Surrogate-model predictions

CsCl-type PrMg(100)/tetragonal Cu2ZnSiTe4(001) stack by estimated r²SCAN+rVV10 (remark: this method failed a lab check: work of separation) → work of separation 2.22 J/m²
rhombohedral Ca2Pt3O8(0001)/hexagonal Ba4Ta2O9(0001) stack by estimated r²SCAN+rVV10 → work of separation 1.29 J/m²
cubic FeRh(100)/cubic TiC(100) stack by estimated r²SCAN+rVV10 → work of separation 4.24 J/m²
orthorhombic Pd7Se4(100)/TiSi2(010) (Cmcm) stack by estimated r²SCAN+rVV10 → work of separation 3.3 J/m²
tetragonal TaRu(101)/hexagonal BeO(10-10) stack by estimated r²SCAN+rVV10 (remark: this method failed a lab check: work of separation) → work of separation 1.58 J/m²
P4/nmm Bi2OS2(001) on F-43m TiCoSb(100) by estimated r²SCAN+rVV10 → work of separation 2.1 J/m²
tetragonal Cu2HgGeS4(110)/orthorhombic Sc2S3(001) stack by estimated r²SCAN+rVV10 → work of separation 0.9 J/m²
hexagonal TaB2(10-11)/tetragonal Ta2Se(001) stack by estimated r²SCAN+rVV10 → work of separation 0.62 J/m²
cubic V3Sb(110)/cubic LaCd(111) stack by estimated r²SCAN+rVV10 → work of separation 2.98 J/m²
I4/mmm TiH2(101) on Cmce P(010) by estimated r²SCAN+rVV10 (remark: this method failed a lab check: work of separation) → work of separation 0.74 J/m²
tetragonal Sr2TiO4(001)/cubic YN(100) stack by estimated r²SCAN+rVV10 → work of separation 0.64 J/m²
cubic Yb(100)/trigonal Tm2O2S(0001) stack by estimated r²SCAN+rVV10 (remark: this method failed a lab check: work of separation) → work of separation 1.78 J/m²
rhombohedral HgIn(11-20)/cubic GaAs(100) stack by estimated r²SCAN+rVV10 (remark: this method failed a lab check: work of separation) → work of separation 1.27 J/m²
P-3m1 Mg3Sb2(10-11) on R-3m RbLuS2(0001) by estimated r²SCAN+rVV10 → work of separation 0.24 J/m²
cubic SrHg(100)/cubic Si(111) stack by estimated r²SCAN+rVV10 (remark: this method failed a lab check: work of separation) → work of separation 2.46 J/m²
tetragonal Ba2Nb5O9(001)/matlockite-type NdOCl(001) stack by estimated r²SCAN+rVV10 (remark: this method failed a lab check: work of separation) → work of separation 0.95 J/m²